Estimates for ideal, clean interfaces

I4/mcm Ni2B(101) on P63/mmc Co(10-10) | ML-predicted r²SCAN+rVV10 | work of interfacial separation: 4.09 J/m²